Output of a DFT surrogate for possibly hypothetical materials (not simulated directly).

With ML-r²SCAN+rVV10, we obtain for orthorhombic NH4C3H8 in #63 a predicted smallest direct band-gap energy E_g,dir of 5.90 eV.